Output of a DFT surrogate for materials that may not exist (not simulated directly)

At the ML-HSE06 level, AgZr2O5 in C2/c shows a predicted bandgap of 1.72 eV.
At the ML model of an optimally tuned hybrid with spin-orbit coupling level, Al2SiCN2 in Cmc2_1 shows a predicted bandgap of 5.38 eV.
According to ML-HSE06, Li2HoYTe4 in P2/m (remark: 4f levels left out) has a predicted bandgap of 1.44 eV.
At the ML-HSE06 level, Ag5PSe4Br2 in Amm2 shows a predicted bandgap of 1.67 eV.
At the ML-HSE06 level, Li9Te4Mo3Pd9S8 in P-1 shows a predicted bandgap of 0.07 eV.
According to ML-HSE06, FrSnSe2S in P-1 has a predicted bandgap of 2.05 eV.
At the ML-HSE06 level, Ti2V4Al3N3 in C2/c shows a predicted bandgap of 0.00 eV.
At the ML-HSE06 level, FrLiMgPo2 in I-4m2 shows a predicted bandgap of 2.08 eV.
At the ML-HSE06 level, Cs2CaSiO4 in P21/c shows a predicted bandgap of 5.42 eV.
According to ML-HSE06, La2CoO5 in Pnma has a predicted bandgap of 1.22 eV.
At the ML-HSE06 with spin-orbit coupling level, CoPd5Te4 in I222 shows a predicted bandgap of 0.00 eV.
At the ML-DD-RSH-CAM with spin-orbit coupling level, Mg2BeS3 in Cmc2_1 shows a predicted bandgap of 5.82 eV.
At the ML-HSE06 level, K2NpSnSe4 in P2/m shows a predicted bandgap of 0.91 eV.
According to ML-HSE06, Li2MnCl4 in I-42d has a predicted bandgap of 5.67 eV.
At the ML-HSE06 level, TiCe2O6 in P1 shows a predicted bandgap of 3.44 eV.
At the ML-HSE06 level, RbPbCl3 in Cmcm shows a predicted bandgap of 3.99 eV.